ML estimates (not calculations).

With ML-r²SCAN+U, we obtain for V2MnF6 (P4_2/mnm) (remark: without LO-TO splitting) a highest zone-center phonon frequency of 498 cm-1.
Calculations on Mn2S (Fddd) with ML-r2SCAN meta-GGA (remark: without LO-TO splitting) yield a highest zone-center phonon frequency of 336 cm-1.
Calculations on Mo3Zr (R-3m) with ML-r2SCAN meta-GGA (remark: without LO-TO splitting) yield a highest zone-center phonon frequency of 293 cm-1.
With ML-r²SCAN+rVV10, we obtain for Mg3Cs2Br8 (C2/m) (remark: without LO-TO splitting) a highest zone-center phonon frequency of 276 cm-1.